# Machine-learning estimates for possibly hypothetical materials

[ML-DFT (r2SCAN)] intermetallic Sr₈Mg₃Zn₁₂W [#26]: bulk modulus divided by modulus of rigidity = 1.98
[ML-DFT (r2SCAN)] Ca₃Zn₄PdF₃ (calcium zinc palladium fluoride) [#186]: bulk modulus divided by modulus of rigidity = 2.42
[ML-DFT (r2SCAN)] intermetallic TaRhCu₄ [#216]: bulk modulus divided by modulus of rigidity = 2.35
[ML-DFT (r2SCAN)] YAlSiIr7 [P3m1]: bulk modulus divided by modulus of rigidity = 2.50
[ML-r2SCAN+rVV10] SrCa₂LaS₄ (strontium calcium lanthanum sulfide) [#10]: bulk modulus divided by modulus of rigidity = 1.58
[ML-DFT (r2SCAN)] intermetallic Nb₃CrMn₄ [#123]: bulk modulus divided by modulus of rigidity = 1.87
[ML-r2SCAN+U+rVV10] Fr₄Cs₂Pb₃Cl₁₈ (francium cesium lead chloride) [#25]: bulk modulus divided by modulus of rigidity = 2.07
[ML-DFT (r2SCAN)] Sc₆GeC₂S₃ [#12]: bulk modulus divided by modulus of rigidity = 1.41
[ML-DFT (r2SCAN)] BaZnN₂ (barium zinc nitride) [#15]: bulk modulus divided by modulus of rigidity = 2.08
[ML-DFT (r2SCAN)] Ta₃GeO₂ [#123]: bulk modulus divided by modulus of rigidity = 2.54
[ML-DFT (r2SCAN)] Mn₂CoSi (manganese cobalt silicide) [#47]: bulk modulus divided by modulus of rigidity = 1.53
[ML-r2SCAN+rVV10] Ba₄Po₃S [#47]: bulk modulus divided by modulus of rigidity = 1.78
[ML-DFT (r2SCAN)] intermetallic Hf₃Sn₂ [#139]: bulk modulus divided by modulus of rigidity = 2.15
[ML-DFT (r2SCAN)] LuPt₂Si (lutetium platinum silicide) [#180]: bulk modulus divided by modulus of rigidity = 2.80
[ML-r2SCAN+rVV10] intermetallic InBiAuRh₃ [#11]: bulk modulus divided by modulus of rigidity = 3.61
[ML-DFT (r2SCAN)] Sr2FeAlAsO3 [P4/nmm]: bulk modulus divided by modulus of rigidity = 1.54
[ML-r2SCAN+rVV10] Sn₂SbSe₂ [#166]: bulk modulus divided by modulus of rigidity = 2.14
[ML-r2SCAN+rVV10] TiIn4S2 [C2/m]: bulk modulus divided by modulus of rigidity = 2.22
[ML-DFT (r2SCAN)] SrLa2NbGa4Si4 [Pm]: bulk modulus divided by modulus of rigidity = 1.52
[ML-DFT (r2SCAN)] intermetallic Sc₂Al₅Ga₄Ni₁₈ [#127]: bulk modulus divided by modulus of rigidity = 2.28
[ML-DFT (r2SCAN)] Ba2La [Cmcm]: bulk modulus divided by modulus of rigidity = 1.63
[ML-r2SCAN+rVV10] CuAl5Se8 [P-42m]: bulk modulus divided by modulus of rigidity = 1.79
[ML-DFT (r2SCAN)] Mg₁₂Sn₃Te₅S₁₀ [#87]: bulk modulus divided by modulus of rigidity = 1.81
[ML-DFT (r2SCAN)] La₂O (lanthanum oxide) [#164]: bulk modulus divided by modulus of rigidity = 2.27
[ML-DFT (r2SCAN)] RbUO3Cl [Pm]: bulk modulus divided by modulus of rigidity = 1.77
[ML-DFT (r2SCAN)] CsRbGd2O4 [P-6m2]: bulk modulus divided by modulus of rigidity = 1.89
[ML-DFT (r2SCAN)] Pr₂SiO₄(CN₂) [#2]: bulk modulus divided by modulus of rigidity = 2.32
[ML-r2SCAN+rVV10] C₁₀H₁₀LiGeO₃ [#5]: bulk modulus divided by modulus of rigidity = 2.26
[ML-DFT (r2SCAN)] Sc₃V₂Ir₂PdW [#8]: bulk modulus divided by modulus of rigidity = 2.51
[ML-DFT (r2SCAN)] TiCo8Ge2B [Pmmm]: bulk modulus divided by modulus of rigidity = 2.25
[ML-DFT (r2SCAN)] Mg₃WN₄ (magnesium tungsten nitride) [#31]: bulk modulus divided by modulus of rigidity = 2.12
[ML-DFT (r2SCAN)] Ba₂PtGe₆ (barium platinum germanide) [#164]: bulk modulus divided by modulus of rigidity = 1.71